- RhBi2 on a GaN(0001) substrate: ML-r²SCAN with HSE06 band edges (remark: this method failed a lab check) electron Schottky barrier 0.60 eV